Estimates, from a fitted model

Columns: ML-estimated band gap energy [electronvolts]; ML-estimated modulus of compression [GPa]; ML-estimated point of fusion [K]; ML-estimated volume per atom [Å³]; ML-estimated thermal conductivity [W m⁻¹ K⁻¹]
Li6PO5F0.94S0.06: 7.53, 71, 1340, 9.62, 2.41
P2PbO4: 4.28, 33, 920, 14.88, 1.93
Na3Hg3In12Te3As13: 0.45, 46, 1024, 27.6, 1.16
HgEuGeS4: 2.35, 41, 1170, 24.2, 1.06
Cs0.94Rb0.06As: 0.84, 15, 879, 38.9, 0.52
SnAg2TeSe6: 1.06, 32, 758, 25.7, 0.450
Cu4Co0.8Fe0.2CdSn2S8: 1.23, 70, 1093, 20.4, 1.99
Hf5SN6: 2.78, 210, 2861, 12.53, 7.6
Al1.3B0.7O3: 8.23, 190, 1652, 8.90, 11.2
CdSe0.85Te0.15: 1.54, 51, 1437, 28.7, 2.80
In0.995Si0.005Se: 1.33, 32, 1128, 28.6, 6.9
Tl2Ga1.6Al0.4SeS3: 2.45, 33, 1005, 25.1, 0.57
PPd0.95O0.05S: 1.35, 68, 1040, 17.83, 4.37
O0.85Se0.15 [P21/c]: 4.03, 10, 222, 16.10, 2.37
LaZn0.96Ni0.04PO: 1.44, 90, 1810, 18.11, 2.80
Na4Cd2Sn3Se2S8: 2.56, 25, 951, 26.3, 0.91
RhSnTi: 0.36, 130, 1568, 18.69, 4.44
Ag2BaSiS4: 2.40, 50, 1276, 22.8, 0.54
ordered GaI3Br0.5Cl0.5: 2.67, 10, 454, 40.3, 0.62
PbTl4O3 [P4/ncc, No. 130]: 1.39, 24, 818, 22.2, 1.10
KNb0.65Ta0.35O3: 3.18, 150, 1847, 12.96, 5.7
Sr2Si0.96Ge0.04 [Pnma, No. 62]: 1.14, 32, 1433, 33.4, 1.01
Bi3TeO7: 2.69, 80, 1214, 14.67, 1.22
BaSmNaTe3 [Pnma]: 2.00, 30, 1446, 35.2, 0.97